Machine-learning estimates, not calculations

V₃B₂(201) deposited on SrNbO₃(100) was studied in ML-r2SCAN+rVV10, where its work of separation equals 3 J/m².

Within ML-r2SCAN+rVV10, CaZnF₄(112) deposited on RbLaS₂(0001) is found to have a work of separation of 0.3 J/m².

Rh(100) deposited on TbTe(100) was studied in ML-r2SCAN+rVV10, where its work of separation equals 3.06 J/m².

Pnma Ru4Si3(001) on Fm-3m Al(100) was studied in ML-r2SCAN+rVV10, where its work of separation equals 3.32 J/m².

Within ML-r2SCAN+rVV10, Nb₅Ge₃(101) deposited on MgNb₂O₆(100) (remark: this method failed a lab check: work of separation) is found to have a work of separation of 1.87 J/m².

Within ML-r2SCAN+rVV10, P212121 GeF2(100) on R-3m RbSmSe2(10-14) is found to have a work of separation of 0.51 J/m².

Within ML-r2SCAN+rVV10, WC(101̄0) deposited on PrCd(111) is found to have a work of separation of 3.1 J/m².

Within ML-r2SCAN+rVV10, Pm-3m YbHg(111) on Fm-3m Pd(100) is found to have a work of separation of 3.38 J/m².

Within ML-r2SCAN+rVV10, monoclinic MoO₂(010) deposited on La₂Pd₂O₅(110) (remark: this method failed a lab check: work of separation) is found to have a work of separation of 1.52 J/m².

Within ML-r2SCAN+rVV10, Y₂BiO₂(001) deposited on Rb₂HgO₂(101) (remark: this method failed a lab check: work of separation) is found to have a work of separation of 1.26 J/m².

Within ML-r2SCAN+rVV10, ScSi(010) deposited on Ba₃SnO(110) is found to have a work of separation of 0.68 J/m².

Within ML-r2SCAN+rVV10, Hf(0001) on MgB-ended MgB2(10−14) (aluminium diboride structure) (remark: this method has passed no lab check, and failed one on pairs that react) is found to have a work of separation of 3.66 J/m².

Nb₃S₄(112̄0) deposited on Zr₂Ni(101) was studied in ML-r2SCAN+rVV10, where its work of separation equals 2.25 J/m².

SnF₃(111) deposited on Cu₂O(111) was studied in ML-r2SCAN+rVV10, where its work of separation equals 0.65 J/m².

Within ML-r2SCAN+rVV10, CaBr₂(110) deposited on KErTe₂(101̄4) is found to have a work of separation of 0.53 J/m².

the TaN(110) (rock salt structure)/AgMg(110) interface was studied in ML-r2SCAN+rVV10 (remark: this method has passed no lab check, and failed one on pairs that react), where its work of separation equals 2.76 J/m².